Surrogate-model predictions for real and hypothetical materials (not calculations)

formula	symmetry	system	method	remark	result
In2 Sc1 Sr3(1 0 3)	P4/mmm, tetragonal	-	ML-DFT-r2SCAN	-	workfunction 2.91 eV
Sb in Ir at 650 K	-	-	ML-DFT-r2SCAN	-	intergranular segregation free energy -1.04 eV
Ga1 Mn8 Nb3	R3m, rhombohedral	V_Mn× center, Mn-rich	ML-DFT-r2SCAN	-	energy of formation 1.52 eV
ZrSi2/InP(100) stack	-	-	ML-DFT-r2SCAN	-	interfacial energy γ -0.19 J m⁻²
Al4 Ca9 S3 Sn13	Cmcm, orthorhombic	-	ML-DFT-r2SCAN	-	predicted band gap 0.00 eV
Ni1 O6 Rh1 W1	P42nm, tetragonal	-	ML-r2SCAN+U	-	heat of formation -1.58 eV per atom
a-SiO2/a-HfO2 interface with Ho–Rb oxide interlayer (cation ratio 75:25)	-	-	ML-DFT-r2SCAN	a learned potential made the glass; this method failed a lab check; the HfO2 is largely crystalline	threshold voltage shift -0.762 V
glassy Ge0.61Sb0.2Te0.19	-	-	ML-r2SCAN+rVV10	a learned potential made the glass	mass density 5.58 g/cm^3
Cr1 Li2 O4	R-3, rhombohedral	-	ML-DFT-r2SCAN	-	electron effective mass m* 17.0 m₀
Mo4 N13 Ta9 Zn3	R3m, rhombohedral	-	ML-DFT-r2SCAN	-	heat of formation -0.92 eV per atom
Mo2Ni3B	P63/mmc	(0001) surface	ML-RPBE	-	E_ads(O) from RPBE -0.67 eV
Ti4Si6SeS	Amm2	-	ML-DFT-HSE06	-	predicted band gap 0.00 eV
tetragonal CdSnP2(101) grown on trigonal CaI2(0001)	-	-	ML-r2SCAN+rVV10 with HSE06 band edges	-	band offset VBM(CdSnP2) − VBM(CaI2) 1.93 eV
InP0.4375As0.5625/Ga0.375In0.625P heterostructure, (001) orientation, at the in-plane lattice constant of GaSb	-	-	ML-HSE06 + SOC	this method failed a lab check	band offset CBM(In0.625Ga0.375P) − CBM(InAs0.5625P0.4375) 0.27 eV
film of W(110) on ZnO(10−10) (wurtzite type)	-	-	ML-r2SCAN+rVV10 with HSE06 band edges	-	Schottky barrier to the conduction band -0.18 eV
Al4 Ca1 S7	Pmn21, orthorhombic	Mg_Al center, in the growth that favours it most	ML-r2SCAN with HSE06 band edges	further charges may be stable	energy of defect formation with the Fermi level at the gap centre 0.46 eV
Hg1 Pd9 Zr2	P4/mmm, tetragonal	-	ML-DFT-r2SCAN	-	heat of formation -0.65 eV per atom
Pt2 S1 Zr1(1 3 0)	Cmcm, orthorhombic	-	an ML model of the study of adsorption in HSE06 (starting from r2SCAN+rVV10's structures)	-	sulfur adsorption energy calculated with the HSE06 hybrid functional -1.44 eV
1L BiOCl in contact with NbS2	-	-	ML-r2SCAN+rVV10	-	unrelaxed separation energy per unit area 0.22 J m⁻²
Ba4 Ca1 O4(1 0 1)	I4/m, tetragonal	-	ML-DFT-r2SCAN	-	workfunction 2.36 eV
Ga6 K15 N3 P16	P1, triclinic	-	ML-r2SCAN+rVV10	-	electron effective mass m* 1.65 m₀
Fm-3m NaBr(100) on P-4m2 Si3Ge(110) [diamond structure (100)]	-	-	ML-r2SCAN+rVV10	this method failed a lab check	work per unit area to separate the interface into two free surfaces 0.31 J m⁻²
RaTe	Fm-3m	-	ML-r2SCAN and r2SCAN+rVV10	-	high-frequency relative permittivity 5.19
Ca2 Mg1 O3	P63/mmc, hexagonal	-	ML-DFT-r2SCAN	-	static k value 14.6
film of Li(110) on BaF2(111) (fluorite type)	-	-	ML-r2SCAN+rVV10	this method failed a lab check	reversible work per unit area to separate the interface into two free surfaces 0.49 J m⁻²
amorphous Ta84Co16	-	-	ML-DFT-r2SCAN	a learned potential made the glass; the modulus is about 15% above a fully relaxed glass's	Young modulus 142 GPa
Pb(111) on Zr-ended SrZrO3(010) (orthorhombic perovskite structure)	-	-	ML-r2SCAN+rVV10 with HSE06 band edges	-	Schottky barrier to the conduction band 1.95 eV
Y3Sn6N11	P4bm	-	ML-DFT-HSE06	-	predicted band gap 2.17 eV
glassy Ge0.21P0.26Te0.46Se0.07	-	-	ML-DFT-r2SCAN	a learned potential made the glass	static k value 23.2
Al1 B2 O12 Sc3 Zn3	Pc, monoclinic	-	ML-DFT-r2SCAN	-	predicted band gap 3.98 eV
Ca2 Cu1 La6	Cc, monoclinic	-	ML-DFT-r2SCAN	-	plasma frequency 1.33 eV
Ba3 Mg6 Ni2 Pd30 Y3	P4mm, tetragonal	-	ML-DFT-r2SCAN	-	bulk modulus K 109 GPa